the PtSn/O-terminated diamond(001) interface was studied in ML-r2SCAN with HSE06 band edges (remark: this method failed a lab check), where its n-type Schottky barrier height equals 3.1 eV.
Within ML-r2SCAN with HSE06 band edges, the LaPd₅/β-Ga₂O₃(001) interface (remark: this method failed a lab check) is found to have an n-type Schottky barrier height of 0.4 eV.
PtGe2 on SiGe(001) was studied in ML-r2SCAN with HSE06 band edges (remark: this method failed a lab check), where its n-type Schottky barrier height equals 0.9 eV.
Within ML-r2SCAN with HSE06 band edges, the V₃Pd/InAlP₂(001) interface (remark: this method failed a lab check) is found to have an n-type Schottky barrier height of 1.0 eV.
the HfPt₃/ZnSe(110) interface was studied in ML-r2SCAN with HSE06 band edges (remark: this method failed a lab check), where its n-type Schottky barrier height equals 1.0 eV.
Within ML-r2SCAN with HSE06 band edges, the CoZn₁₃/Si(110) interface, with interfacial Ir (remark: this method failed a lab check) is found to have an n-type Schottky barrier height of 0.6 eV.
the Re₂P/Ge(111) interface was studied in ML-r2SCAN with HSE06 band edges (remark: this method failed a lab check), where its n-type Schottky barrier height equals 0.6 eV.
the YPd₃/diamond(110) interface was studied in ML-r2SCAN with HSE06 band edges (remark: this method failed a lab check), where its n-type Schottky barrier height equals 4.1 eV.
Within ML-r2SCAN with HSE06 band edges, the RhTe₂/F-terminated diamond(110) interface (remark: this method failed a lab check) is found to have an n-type Schottky barrier height of 1.2 eV.
Within ML-r2SCAN with HSE06 band edges, the Sc₃In/4H-SiC(0001) interface (remark: this method failed a lab check) is found to have an n-type Schottky barrier height of 1.1 eV.
Within ML-r2SCAN with HSE06 band edges, FeB4 on InGaP2(001) (remark: this method failed a lab check) is found to have an n-type Schottky barrier height of 0.8 eV.
Ir on N-terminated diamond(001) was studied in ML-r2SCAN with HSE06 band edges (remark: this method failed a lab check), where its n-type Schottky barrier height equals 3.2 eV.
Within ML-r2SCAN with HSE06 band edges, the CoSi₂/diamond(001) interface (remark: this method failed a lab check) is found to have an n-type Schottky barrier height of 4.6 eV.
the Mn₅Ge₃/4H-SiC(0001) interface was studied in ML-r2SCAN with HSE06 band edges (remark: this method failed a lab check), where its n-type Schottky barrier height equals 1.1 eV.
Within ML-r2SCAN with HSE06 band edges, V2AlC on Si(110), with segregated B (remark: this method failed a lab check) is found to have an n-type Schottky barrier height of 0.5 eV.
the ZrIr₂/F-terminated diamond(111) interface was studied in ML-r2SCAN with HSE06 band edges (remark: this method failed a lab check), where its n-type Schottky barrier height equals 0.5 eV.
the ErGa₃/AlGaN₂(0001) interface was studied in ML-r2SCAN with HSE06 band edges (remark: this method failed a lab check; 4f levels left out), where its n-type Schottky barrier height equals 1.5 eV.
Within ML-r2SCAN with HSE06 band edges, the Pt₅Ga₃/ZnO(0001) interface (remark: this method failed a lab check) is found to have an n-type Schottky barrier height of 0.2 eV.
the Y₂C/GaAs(001) interface was studied in ML-r2SCAN with HSE06 band edges (remark: this method failed a lab check), where its n-type Schottky barrier height equals 0.2 eV.
the NiBi₂/InAlAs₂(110) interface was studied in ML-r2SCAN with HSE06 band edges (remark: this method failed a lab check), where its n-type Schottky barrier height equals 0.6 eV.
Within ML-r2SCAN with HSE06 band edges, the Er₃Si₅/α-Ga₂O₃(0001) interface (remark: this method failed a lab check; 4f levels left out) is found to have an n-type Schottky barrier height of 0.0 eV.
Within ML-r2SCAN with HSE06 band edges, the WB/AlSb(110) interface (remark: this method failed a lab check) is found to have an n-type Schottky barrier height of 0.7 eV.
the Hf₃Ge₂/AlGaSb₂(110) interface was studied in ML-r2SCAN with HSE06 band edges (remark: this method failed a lab check), where its n-type Schottky barrier height equals 0.4 eV.
Within ML-r2SCAN with HSE06 band edges, ScNi on CdTe(001) (remark: this method failed a lab check) is found to have an n-type Schottky barrier height of 0.2 eV.